{"formula": "K2LiMnS4", "sg": "Fddd", "xc": "ML-HSE06, on the structure from r²SCAN+U", "ε_∞": 4.17}
{"formula": "VOF3", "sg": "R-3", "xc": "ML-r²SCAN", "ε_∞ (r2SCAN)": 2.65}
{"formula": "Y2S3", "sg": "P2_1/m", "xc": "ML-r²SCAN", "ε_∞": 5.89}
{"formula": "BiMg2O2(PO4)", "sg": "Pnma", "xc": "ML-r²SCAN", "ε_∞": 3.32}
{"formula": "LaYTa14O38", "sg": "P321", "xc": "ML-r²SCANh", "ε_∞": 4.72}
{"formula": "CaCu2S2", "sg": "I41/amd", "xc": "ML-HSE06", "ε_∞": 5.77}
{"formula": "LiMgGaH6", "sg": "P-6m2", "xc": "ML-HSE06", "ε_∞": 3.68}
{"formula": "CaZn2O3", "sg": "Pnma", "xc": "ML-r²SCAN", "ε_∞ (r2SCAN)": 3.88}
{"formula": "Tl2MoOF5", "sg": "I4mm", "xc": "ML-HSE06", "ε_∞": 3.01}
{"formula": "NaMgRhH6", "sg": "P-1", "xc": "ML-HSE06", "ε_∞": 3.73}
{"formula": "Ce2PoO6", "sg": "Immm", "xc": "ML-r²SCAN", "ε_∞ (r2SCAN)": 7.57}
{"formula": "MgSe", "sg": "I4/m", "xc": "ML-r²SCAN and r²SCAN+rVV10", "ε_∞": 3.86}
{"formula": "La4Y2O9", "sg": "C2/m", "xc": "ML-HSE06", "ε_∞": 3.81}
{"formula": "CaAl2Si2S8", "sg": "P2_1", "xc": "ML-r²SCAN", "ε_∞": 4.41}
{"formula": "Ca7MnGe16O40", "sg": "C2", "xc": "ML-r²SCAN", "ε_∞ (r2SCAN)": 3.45}
{"formula": "RbTlPbO3", "sg": "P2_1/m", "xc": "ML-r²SCAN", "ε_∞ (r2SCAN)": 4.54}
{"formula": "HfGe2O6", "sg": "P4_2/mnm", "xc": "ML-r²SCAN", "ε_∞ (r2SCAN)": 4.27}
{"formula": "Mg5ZnO6", "sg": "C2/m", "xc": "ML-r²SCANh", "ε_∞": 3.15}
{"formula": "Sr2GaNbO6", "sg": "I4/m", "xc": "ML-r²SCAN+U", "ε_∞": 4.41}
{"formula": "C2H9N4LiO3Ti", "sg": "P-1", "xc": "ML-HSE06", "ε_∞": 2.67}
{"formula": "FePTe", "sg": "P2_1/c", "xc": "ML-r²SCAN", "ε_∞ (r2SCAN)": 21.7}
{"formula": "Ca2HoTaO6", "sg": "P21/c", "xc": "ML-r²SCAN", "ε_∞": 4.09}
{"formula": "Ba5Na3ZnCd3Bi5", "sg": "F-43m", "xc": "ML-r²SCAN", "ε_∞ (r2SCAN)": 16.5}
{"formula": "La2CuAlO6", "sg": "P2_1/c", "xc": "ML-HSE06", "ε_∞": 5.65}
{"formula": "Ca5P8", "sg": "C2/m", "xc": "ML-r²SCAN", "ε_∞ (r2SCAN)": 8.3}
{"formula": "Mn3Ti3Te2O16", "sg": "Cm", "xc": "ML-HSE06, on the structure from r²SCAN+U", "ε_∞": 4.66}
{"formula": "Bi2Se2Te", "sg": "R3m", "xc": "ML-r²SCAN and r²SCAN+rVV10", "ε_∞": 18.8}
{"formula": "Na3Nb4O12", "sg": "P1", "xc": "ML-r²SCAN and HSE06", "ε_∞": 4.64}
{"formula": "ScBiAs4Cl14", "sg": "R3", "xc": "ML-r²SCAN", "ε_∞ (r2SCAN)": 3.52}
{"formula": "Ba2GaSbS5", "sg": "Pnma", "xc": "ML-r²SCAN", "ε_∞ (r2SCAN)": 5.47}
{"formula": "W3Se4S2", "sg": "P3m1", "xc": "ML-HSE06", "ε_∞": 10.7}
{"formula": "C13H14O3S2", "sg": "P2_1", "xc": "ML-r²SCAN", "ε_∞ (r2SCAN)": 2.87}